Compound & Space group & System & Method & Result \\
\hline
Cr3Rh2O12 & P21/c & - & ML-r2SCAN+U+rVV10 & bulk modulus 46.0 GPa \\
CdSr3IrO6 & P41212 & neutral V_{O} center, O-rich chemical potentials & ML-DFT (r2SCAN) & E_form 3.70 eV \\